# Predictions of a model fitted to DFT for real and hypothetical materials (not calculations)

With ML-r²SCAN+rVV10, we obtain for amorphous Al37Sn37Si14Ga12 oxide (remark: a learned potential made the glass) a ΔE_form of -2.42 eV/atom.